Surrogate-model predictions

P63/mmc V2AlC(0001) on Pm-3m TiRe(111) | estimated r2SCAN+rVV10 | work of separation 5.3 J/m²
film of C(0001) (P63/mmc) on BaMoO3(111) (Pm-3m) | estimated r2SCAN+rVV10 | work of separation 1.4 J/m²
Tl(0001)–HfO2(−111) (baddeleyite structure) interface | estimated r2SCAN+rVV10 (remark: this method failed a lab check: a work of adhesion's change between two substrates) | work of separation 0.5 J/m²
film of HoTe(100) (Fm-3m) on W(110) (Im-3m) | estimated r2SCAN+rVV10 | work of separation 2.2 J/m²